Machine-learning estimates for known or invented materials:

Q: What does ML-r2SCAN with HSE06 band edges give for the point defect Si_{P} in monoclinic BeP2 [C2/c] (growth conditions giving the lowest defect formation energy) (remark: further charges may be stable)?
A: The defect formation energy at mid-gap is 1.53 eV.

Task: estimate the ML-r2SCAN+rVV10 result for a-La–Hf–W–Al–O (17 at.% La, 7.6 at.% Hf, 6.2 at.% W, 3.8 at.% Al and 65.3 at.% O) (remark: a learned potential made the glass).
Answer: energy of formation ΔEf -3.40 eV atom⁻¹

Task: estimate the ML-DFT (r2SCAN) result for orthorhombic YAgO2 [Pmna].
Answer: electron effective mass 0.75 m₀

Task: estimate the ML-r2SCAN+rVV10 result for amorphous In52Sb28Zn11Si9 oxide (remark: a learned potential made the glass).
Answer: E-modulus 101 GPa